Neural-network predictions for real and hypothetical materials (not simulated directly)

compound  space group  theory  predicted band-gap energy [eV]
Sr3Al2RuO9  P-3m1  ML-HSE06 hybrid DFT  0.03
Na2CaSbH  P4/mmm  ML-DD-RSH-CAM with spin-orbit coupling  1.26
LaAuGa2O4  R-3m  ML-HSE06 hybrid DFT  1.37
Mg10CoNiO13  No. 18  ML-HSE06 hybrid DFT  2.56
CaPd7Se16O40  P-1  ML-HSE06+D3  2.97
GdTa2O6  No. 71  ML-HSE06 hybrid DFT  0.19
Ag8SbPb2Br10F5  No. 146  ML-HSE06 hybrid DFT  2.89
Hf2CrNi9  No. 123  ML-HSE06 hybrid DFT  0.00